Estimated by a model fitted to DFT

cubic Ge(110)/hexagonal CaP(10-10); ML-predicted r2SCAN+rVV10; work of separation (WoS): 1.7 J/m^2
TiAl(101) on Li2CO3(001) (zabuyelite structure); ML-predicted r2SCAN+rVV10 (remark: this method failed a lab check: a work of adhesion's change between two substrates); interfacial cleavage energy: 0.7 J/m^2
cubic Mo<sub>3</sub>Ge(111)/orthorhombic SrGa<sub>2</sub>Te<sub>4</sub>(010); ML-predicted r2SCAN+rVV10 (remark: this method failed a lab check: work of separation); work of separation (WoS): 1.4 J/m^2
cubic PbTiO<sub>3</sub>(110)/orthorhombic Pb<sub>3</sub>O<sub>4</sub>(100); ML-predicted r2SCAN+rVV10; work of separation (WoS): 1.1 J/m^2
rhombohedral Ga<sub>2</sub>O<sub>3</sub>(0001)/hexagonal Na<sub>3</sub>As(10-10); ML-predicted r2SCAN+rVV10; work of separation (WoS): 1.8 J/m^2
cubic Nb<sub>3</sub>Pt(110)/hexagonal WB<sub>2</sub>(0001); ML-predicted r2SCAN+rVV10; work of separation (WoS): 5.1 J/m^2
Fd-3m HfMo2(111) on P-421m BaTe3(101); ML-predicted r2SCAN+rVV10 (remark: this method failed a lab check: work of separation); work of separation (WoS): 3 J/m^2
P63/mmc Ti2GaN(0001) on F-43m BN(110); ML-predicted r2SCAN+rVV10 (remark: this method failed a lab check: work of separation); work of separation (WoS): 4.1 J/m^2